Machine-learning estimates, not calculations

1. Cr₂AlC(0001) [P6₃/mmc] on an AlF₃(0001) [R3̄c] substrate: ML-estimated r2SCAN+rVV10 (remark: this method failed a lab check: work of separation) ideal work of separation (W_sep) 0.89 J/m^2
2. Ir(111) [Fm3̄m] on an AgInS₂(110) [I4̄2d] substrate: ML-estimated r2SCAN+rVV10 (remark: this method failed a lab check: work of separation) ideal work of separation (W_sep) 1.93 J/m^2
3. P42/mnm IrO2(110) on Pa-3 PdSb2(110): ML-estimated r2SCAN+rVV10 ideal work of separation (W_sep) 2.14 J/m^2
4. P63/mmc Dy(10-10) on P63/mmc Hf3Al3C5(0001): ML-estimated r2SCAN+rVV10 ideal work of separation (W_sep) 2.86 J/m^2
5. Nb₂AlC(0001) [P6₃/mmc] on a TlF(100) [Pbcm] substrate: ML-estimated r2SCAN+rVV10 (remark: this method failed a lab check: work of separation) ideal work of separation (W_sep) 1.15 J/m^2
6. Ag(111) [Fm3̄m] on a CaI₂(0001) [P3̄m1] substrate: ML-estimated r2SCAN+rVV10 (remark: this method failed a lab check: work of separation) ideal work of separation (W_sep) 0.32 J/m^2
7. Zr₃O(101̄1) [R3̄c] on a CdSe(112̄0) [P6₃mc] substrate: ML-estimated r2SCAN+rVV10 (remark: this method failed a lab check: work of separation) ideal work of separation (W_sep) 1.98 J/m^2
8. P63/mmc Ti2InN(0001) on P4/nmm LaSF(001): ML-estimated r2SCAN+rVV10 (remark: this method failed a lab check: work of separation) ideal work of separation (W_sep) 2.27 J/m^2
9. TaGe₂(0001) [P6₂22] on a Cu₂HgSiTe₄(001) [I4̄2m] substrate: ML-estimated r2SCAN+rVV10 (remark: this method failed a lab check: work of separation) ideal work of separation (W_sep) 1.25 J/m^2
10. Ti(0001) [P6₃/mmc] on a WN(0001) [P6̄m2] substrate: ML-estimated r2SCAN+rVV10 ideal work of separation (W_sep) 7.63 J/m^2
11. Ti(0001) [P6₃/mmc] on an YCo₅(0001) [P6/mmm] substrate: ML-estimated r2SCAN+rVV10 ideal work of separation (W_sep) 5.66 J/m^2
12. Fm-3m Co(100) on P-3m1 CaO2H2(0001): ML-estimated r2SCAN+rVV10 (remark: this method failed a lab check: work of separation) ideal work of separation (W_sep) 0.26 J/m^2
13. TaS₂(0001) [P6₃/mmc] on a Mo₃Ga(111) [Pm3̄n] substrate: ML-estimated r2SCAN+rVV10 ideal work of separation (W_sep) 2.36 J/m^2
14. K₂S(111) [Fm3̄m] on a Ga₂O₃(0001) [R3̄c] substrate: ML-estimated r2SCAN+rVV10 ideal work of separation (W_sep) 1.5 J/m^2
15. Ti(101̄1) [P6₃/mmc] on a Pb(100) [Fm3̄m] substrate: ML-estimated r2SCAN+rVV10 ideal work of separation (W_sep) 2.25 J/m^2
16. NbRuSb(110) [F4̄3m] on a CdSnP₂(101) [I4̄2d] substrate: ML-estimated r2SCAN+rVV10 ideal work of separation (W_sep) 1.89 J/m^2